Machine-learning estimates, not calculations

surrogate r²SCAN+rVV10 run on LiNbO3(11−20) (lithium niobate structure) with a Ba(110) overlayer (remark: this method failed a lab check: a work of adhesion's change between two substrates) finished: work of separation = 1.48 J/m²
surrogate r²SCAN+rVV10 run on α-Ga(001) grown on hexagonal TiB2(0001) finished: work of separation = 3.94 J/m²
surrogate r²SCAN+rVV10 run on orthorhombic Cu2GeTe3(010) grown on hexagonal Hf3Al3C5(0001) finished: work of separation = 1.63 J/m²
surrogate r²SCAN+rVV10 run on TiSi2(001) [Fddd] grown on orthorhombic CaAg(010) finished: work of separation = 1.56 J/m²
surrogate r²SCAN+rVV10 run on tetragonal Nb3Si2(100) grown on cubic BAs(110) (remark: this method failed a lab check: work of separation) finished: work of separation = 2.4 J/m²
surrogate r²SCAN+rVV10 run on anti-Ruddlesden-Popper Ca4P2O(001) grown on cubic SiC2N4(100) finished: work of separation = 0.75 J/m²
surrogate r²SCAN+rVV10 run on P6/mmm AlB2(10-11) on P2/c ZnWO4(110) (remark: this method failed a lab check: work of separation) finished: work of separation = 1.43 J/m²
surrogate r²SCAN+rVV10 run on Ta3N5(110) (pseudobrookite structure) with a Ni(111) overlayer (remark: this method failed its lab check) finished: work of separation = 2.25 J/m²